Estimated by a model fitted to DFT

| Compound | System | Theory | Result |
|---|---|---|---|
| wurtzite ZnO | Ca on the Zn site paired with Sn at a Zn site | ML-predicted HSE06 | fixed-charge binding energy (q = +2) 0.08 eV |
| zinc-blende GaAs | O_i defect directly beside the Li interstitial | ML-HSE06 | binding energy for all-neutral constituents 0.26 eV |